Surrogate-model predictions

monoclinic HfO2 [P21/c, #14], (H_i + Ti_Hf) complex by ML-estimated HSE06 (remark: shallow levels aren't counted) -> trap depth Ec − Et (0/2-) 1.3 eV